{"formula": "InGa3As4", "sg": "P-43m", "case": "(100) surface, from the bulk band edges", "xc": "ML-r²SCAN", "ionization energy [eV]": 4.84}
{"formula": "Cs8ZrMo6O24", "sg": "C2/m, no. 12", "xc": "ML-r²SCAN", "electron effective mass [electron masses]": 12.2}
{"formula": "a-(SiO2)0.71(Ta2O5)0.213(Sc2O3)0.077", "xc": "an ML model of a learned potential", "density [g/cm³]": 4.01}
{"formula": "crystalline Ta3Ir on amorphous ZrO2", "xc": "ML-r²SCAN", "remark": "a learned potential made the glass", "unrelaxed work of separation [J/m²]": 3.86}
{"formula": "amorphous Si55Mg45 oxynitride with 8% N", "xc": "an ML model of a learned potential", "density [g/cm³]": 2.63}
{"formula": "Si1−xGex (x = 0.59375)/Ge heterojunction, pseudomorphic on InP(001)", "xc": "ML-HSE06 with spin–orbit coupling", "remark": "this method failed a lab check", "hole barrier from the first layer into the second [eV]": -0.21}
{"formula": "Ca(001) on MgO(001) (rock salt structure)", "xc": "ML-r2SCAN+rVV10", "remark": "this method failed a lab check", "work of separation [J/m²]": 0.42}
{"formula": "orthorhombic perovskite NdInO3", "case": "T = 300 K", "xc": "ML-r2SCAN+U", "isotopically pure lattice thermal conductivity [W/(m K)]": 3.6}
{"formula": "CaGdRh2Sc", "sg": "Fmmm, no. 69", "xc": "ML-r²SCAN", "plasma frequency [eV]": 2.88}
{"formula": "Ga(010) on a MoB(112) substrate", "xc": "ML-r2SCAN+rVV10", "remark": "this method failed a lab check", "work of separation [J/m²]": 2.65}
{"formula": "bilayer ScCl3", "xc": "ML-r2SCAN+rVV10", "remark": "this method failed a lab check", "work of separation [J/m²]": 0.162}
{"formula": "LiBa3RhO6", "sg": "C2/c, no. 15", "case": "O_i", "xc": "ML-HSE", "remark": "further charges may be stable", "transition level above valence band (0/-1) [eV]": 1.22}
{"formula": "Ag2SiP2 (101) surface", "sg": "I-42d, no. 122", "xc": "ML-r²SCAN", "surface energy [J/m²]": 0.69}
{"formula": "Ru", "sg": "P6_3/mmc, no. 194", "case": "dilute Ag solute", "xc": "ML-r²SCAN", "heat of solution from its element [eV]": 2.03}
{"formula": "1L WSe2 channel with a Ti2Ta2O9 dielectric", "xc": "ML-r2SCAN with hybrid band edges", "remark": "a learned potential made the glass; this method failed a lab check", "electron barrier [eV]": -0.06}
{"formula": "Mn3Pd20Ti6", "sg": "Fm-3m", "xc": "ML-r²SCAN", "remark": "without LO-TO splitting", "highest zone-center phonon [cm⁻¹]": 257}